* glassy SiO2–Ga2O3–In2O3 (71.8 mol% SiO2, 22.4 mol% Ga2O3, 5.8 mol% In2O3): ML-r2SCAN+rVV10 (remark: a learned potential made the glass) density 3.4 g/cm³
* Ba3LaCuAs4 (Pc): ML-r2SCAN electronic permittivity 12
* Ni3Si on In2AsP(001): ML-r2SCAN with HSE06 band edges (remark: this method failed a lab check) electron barrier 0.0 eV
* ZrSiSe/monolayer MoSSe (S side down) contact: ML-r2SCAN+rVV10 with HSE06 band edges (remark: this method failed a lab check) electron barrier 0.6 eV
* glassy Al38As23S39 (at.%): ML-HSE06 (remark: a learned potential made the glass) predicted gap without tail states 2.8 eV
* Ta (Im-3m), dilute Ca solute: ML-r2SCAN heat of solution from its element 3.0 eV
* BaLaSbO5 (P2_1/c): ML-r2SCAN electronic permittivity 3.8
* Sm7Mo7O30(01-12) surface (R-3), from the bulk band edges: ML-HSE06 (remark: 4f levels left out) ionization potential 5.3 eV
* Tl2MgMnO6 (R3), Mg and Tl on each other's sites, charge: 0: ML-r2SCAN energy to exchange two nearby atoms 0.6 eV
* Y8CSe4S3 (R-3m): ML-r2SCAN plasma frequency 3.1 eV
* YGa2Al2 (I4/mmm): ML-r2SCAN plasma frequency 5.6 eV
* LaCo2Zn (Pmma): ML-r2SCAN plasma frequency 3.1 eV